Approximate values from a learned model for possibly hypothetical materials:

Q: What does ML-r2SCAN+rVV10 give for CaSb4Te7 [#164]?
A: The static dielectric constant is 102.